crystal & space group & theory & vibrational Helmholtz energy A$_{vib}$ at 200 K [meV per atom] \\
\hline
P$_{6}$W$_{3}$SeO$_{26}$ & P4$_{1}$22 & ML-r²SCAN+rVV10 & 84.2 \\
Lu$_{2}$Sc$_{3}$O$_{7}$ & Cm & ML-DFT (r2SCAN) & 51.8 \\